Estimates from a network trained on simulations for materials that may not exist.

the amorphous HfSiO₄/W₃Bi interface, with 2 interfacial O atoms per nm² was studied in ML-r2SCAN (remark: a learned potential made the glass), where its rigid work of separation equals 0.7 J/m2.